Surrogate-model predictions

ML-predicted r²SCAN+rVV10 predicts that P-31c Ti6O(10-10) on P2/c ZnWO4(010) (remark: this method failed a lab check: work of separation) has a separation work of 2.89 J/m^2. ML-predicted r²SCAN+rVV10 gives Pt3Sn(111) on zinc oxide (11−20) (remark: this method failed a lab check: a work of adhesion's change between two substrates) an ideal work of separation (W_sep) of 1.5 J/m^2. ML-predicted r²SCAN+rVV10 gives the orthorhombic hafnium monosilicide (110)/zinc-blende aluminum antimonide (110) interface (remark: this method failed a lab check: work of separation) a separation work of 1.43 J/m^2. ML-predicted r²SCAN+rVV10 predicts that the hexagonal nickel arsenide (10-10)/monoclinic zirconium trisulfide (001) interface (remark: this method failed a lab check: work of separation) has a separation work of 0.3 J/m^2. ML-predicted r²SCAN+rVV10 predicts that the cubic germanium(110)/pyrochlore gadolinium titanate (110) interface has a separation work of 0.75 J/m^2. ML-predicted r²SCAN+rVV10 gives the orthorhombic FeAl6(001)/cubic hafnium nitride (100) interface a separation work of 1.88 J/m^2. ML-predicted r²SCAN+rVV10 gives the tetragonal tin(101)/cubic rubidium telluride (111) interface (remark: this method failed a lab check: work of separation) a separation work of 0.33 J/m^2. ML-predicted r²SCAN+rVV10 predicts that silver(111) on V-terminated trivanadium silicide (001) (remark: this method has passed no lab check, and failed one on pairs that react) has an ideal work of separation (W_sep) of 2.3 J/m^2. ML-predicted r²SCAN+rVV10 gives the tetragonal titanium trialuminide (112)/hcp lutetium(10-10) interface a separation work of 2.78 J/m^2. ML-predicted r²SCAN+rVV10 predicts that the orthorhombic Pt3Ge2(100)/cubic TiW(111) [bcc (111)] interface has a separation work of 5.36 J/m^2. ML-predicted r²SCAN+rVV10 predicts that the cubic vanadium nitride (100)/antifluorite sodium telluride (110) interface (remark: this method failed a lab check: work of separation) has a separation work of 0.45 J/m^2. ML-predicted r²SCAN+rVV10 predicts that the L21 Co2FeAl(110)/cubic MgAu(111) interface has a separation work of 2.64 J/m^2. ML-predicted r²SCAN+rVV10 gives the 1T-PtTe2(0001)/cubic lithium antimonide (111) interface (remark: this method failed a lab check: work of separation) a separation work of 0.61 J/m^2. ML-predicted r²SCAN+rVV10 gives the hexagonal palladium monotelluride (0001)/cubic silicon(111) interface (remark: this method failed a lab check: work of separation) a separation work of 2.37 J/m^2. ML-predicted r²SCAN+rVV10 gives the hexagonal tungsten mononitride (10-10)/monoclinic tantalum pentoxide (100) interface (remark: this method failed a lab check: work of separation) a separation work of 1.02 J/m^2. ML-predicted r²SCAN+rVV10 predicts that I41md NbAs(001) on Cmcm NbB(001) has a separation work of 4.68 J/m^2. ML-predicted r²SCAN+rVV10 predicts that the cubic BaMoO3(100)/CrB-type tantalum monoboride (010) interface has a separation work of 3.65 J/m^2. ML-predicted r²SCAN+rVV10 predicts that the antiperovskite Ti3AlN(100)/tetragonal iron platinum (001) interface has a separation work of 4.08 J/m^2. ML-predicted r²SCAN+rVV10 gives the tetragonal CuAu(001)/bcc tungsten(100) interface a separation work of 4.52 J/m^2. ML-predicted r²SCAN+rVV10 predicts that the tetragonal zinc tin phosphide (110)/cubic cesium hexachloroplatinate (110) interface has a separation work of 0.27 J/m^2. ML-predicted r²SCAN+rVV10 predicts that the B2 YAg(110)/fcc copper(100) interface has a separation work of 2.77 J/m^2. ML-predicted r²SCAN+rVV10 gives the rhombohedral RbHoO2(10-11)/cubic cadmium telluride (110) interface a separation work of 0.64 J/m^2. ML-predicted r²SCAN+rVV10 predicts that P6/mmm TaB2(0001) on Fm-3m HfN(100) has a separation work of 3.32 J/m^2. ML-predicted r²SCAN+rVV10 predicts that platinum(001) on Si-terminated ruthenium monosilicide (111) (remark: this method has passed no lab check, and failed one on pairs that react) has an ideal work of separation (W_sep) of 4.57 J/m^2.